These calculated values have been blurred a little, so none is exact

crystal & symmetry & case & functional & remark & result \\
\hline
Hf0.5Zr0.5O2 in hafnia's polar orthorhombic form, with Hf and Zr in alternate (001) planes & - & W_Hf-V_Hf pair & approximate HSE06 & W_Hf–v_Hf(-5) may not be converged; some electrons of W_Hf–v_Hf(-7) may be the host's own; W_Hf–v_Hf(-7) may not be converged; W_Hf–v_Hf can rearrange into a lower defect; a level of W_Hf–v_Hf may be missing & transition level for -5/-7 relative to the VBM 5.02 eV \\
monoclinic HfO2 & - & Ti_Hf-Y_Hf complex & approximate HSE06 & the host may rearrange around Ti_Hf–Y_Hf(+1) & thermodynamic +1/0 level above the valence band 0.3 eV \\
α-Al2O3 & - & Zr on the Al site paired with Zr substituting for Al & approximate HSE06 & - & -1/-2 level, VBM-referenced 7.95 eV \\
diamond cubic Si & Fd-3m & Si_i defect next to the Sb_Si substitutional defect & approximate HSE06 & - & ε(+3/+2) − E_V 0.05 eV \\